ML-r2SCAN+rVV10 with HSE06 band edges predicts that fcc Cu (111) on top of cubic AlSb (110) (remark: this method failed a lab check) has a Φ$_{Bp}$ of 0.70 eV.
ML-r2SCAN+rVV10 with HSE06 band edges gives fluorite-type PtIn$_{2}$ (111) on top of hexagonal AcBr$_{3}$ (10$\bar{1}$0) (remark: this method failed a lab check) a Φ$_{Bp}$ of 3.42 eV.
ML-r2SCAN+rVV10 with HSE06 band edges gives orthorhombic W$_{2}$C (010) on top of rhombohedral GeTe (11$\bar{2}$0) (remark: this method failed a lab check) a Φ$_{Bp}$ of 0.06 eV.
ML-r2SCAN+rVV10 with HSE06 band edges gives fcc Pt (111) on top of monoclinic B$_{4}$C (010) (remark: this method failed a lab check) a Φ$_{Bp}$ of 1.29 eV.
ML-r2SCAN+rVV10 with HSE06 band edges predicts that orthorhombic FeAl$_{3}$Si$_{2}$ (100) on top of orthorhombic GeSe (100) (remark: this method failed a lab check) has a Φ$_{Bp}$ of 0.76 eV.
ML-r2SCAN+rVV10 with HSE06 band edges gives cubic Ca (111) on top of tetragonal Si$_{3}$Ge (112) [diamond structure (110)] (remark: this method failed a lab check) a Φ$_{Bp}$ of 0.44 eV.
ML-r2SCAN+rVV10 with HSE06 band edges predicts that P-6m2 MoC(10-11) on Pnma MgB4(100) (remark: this method failed a lab check) has a Φ$_{Bp}$ of -0.18 eV.
ML-r2SCAN+rVV10 with HSE06 band edges predicts that antifluorite Rh$_{2}$P (111) on top of cubic SrTiO$_{3}$ (100) (remark: this method failed a lab check) has a Φ$_{Bp}$ of 2.73 eV.